Surrogate-model predictions for possibly hypothetical materials (not simulated directly):

When Cl on Se's site in K2Sn2Se3 in I213 is calculated with ML-HSE06 (remark: further charges may be stable), the transition level above valence band (+1/0) is 0.92 eV.
When PdOs(PO4)2 in P2/m is calculated with ML-r2SCAN, the hole mass is 2.78 m_e.
We ran ML-HSE06 on Na5Cd2S4Br in I4mm and found that its predicted band gap is 2.75 eV.
We ran ML-HSE06+D3 on ScGaAs2 in Pmc21 and found that its predicted band gap is 1.21 eV.
We ran ML-r2SCAN+U and HSE06 on AgMnF6 in P-1 and found that its electronic permittivity is 3.09.
When a (0001) slab of Ba2Bi2Te3 in R-3m is calculated with ML-r2SCAN+rVV10, the surface energy is 0.19 J/m2.
We ran ML-HSE06 + SOC on a MgS0.3125Se0.6875/CdS0.625Se0.375 heterostructure on a (001) CdS substrate (remark: this method failed a lab check) and found that its electron barrier from the first layer into the second is -1.30 eV.
When an In0.8125Ga0.1875As/In0.5625Al0.4375As heterostructure on a (110) GaAs substrate is calculated with ML-HSE06 + SOC (remark: this method failed a lab check), the electron barrier from the first layer into the second is 0.48 eV.
When a Mg-on-Al substitution in beta-Ca3Al2N4 (in the growth that favours it most) is calculated with ML-r2SCAN with HSE06 band edges (remark: further charges may be stable), the formation energy with Fermi level in mid gap is 0.36 eV.
We ran ML-r2SCAN on ZnFe15N7 in Fd-3m and found that its bulk modulus is 194 GPa.
When amorphous SiO2/HfO2 with an oxide layer of 75% Ca and 25% Ba is calculated with ML-r2SCAN (remark: a learned potential made the glass; this method failed a lab check; the HfO2 is largely crystalline), the threshold shift is -1.045 V.
We ran an ML model of a dielectric-dependent hybrid + SOC on a PbZr0.25Sn0.75O3/SrSnO3 heterostructure on a (001) BaHf0.25Ti0.75O3 substrate (remark: this method failed a lab check) and found that its hole barrier from the first layer into the second is 1.19 eV.
We ran ML-r2SCAN on Y8As3Se4 in C2/m and found that its resistivity at 300 K is 49 μΩ cm.
When MgZn3S4 in I-42m is calculated with ML-HSEsol, the predicted band gap is 3.61 eV.
We ran ML-r2SCAN+rVV10 on CoFeTe2 in Pc and found that its bulk modulus is 25.8 GPa.
When Bi6Po2Si4Se3 in P-3m1 is calculated with ML-r2SCAN+D4, the shear modulus is 18.3 GPa.
We ran ML-r2SCAN+rVV10 on amorphous Ge37Te26S37 (remark: a learned potential made the glass) and found that its Young's modulus is 22.4 GPa.
When a (021) slab of barium tellurite in C2/c is calculated with ML-r2SCAN, the adsorption energy of H by r2SCAN is 0.72 eV.
We ran ML-r2SCAN+rVV10 on CdZnInOF5 in P21/c (at 300 K) and found that its isotopically pure lattice thermal conductivity is 2.27 W/(m K).
We ran ML-r2SCAN+rVV10 on non-crystalline silicon-arsenic-selenium (60 at.% Si, 6 at.% As and 34 at.% Se) (remark: a learned potential made the glass) and found that its Young's modulus is 47.0 GPa.
We ran ML-r2SCAN on YbNiSi2 in Cmcm and found that its resistivity at 300 K is 17.5 μΩ cm.
When KBa(NH)(NH2) in Pnma is calculated with ML-HSE06, the electronic permittivity is 3.23.
When a (11-20) slab of AgGaCr2O8 in P-3 (from the bulk band edges) is calculated with ML-r2SCAN, the ionization potential is 8.31 eV.
We ran ML-r2SCAN on ScHf3N4 in C2/m and found that its resistivity at 300 K is 13.8 μΩ cm.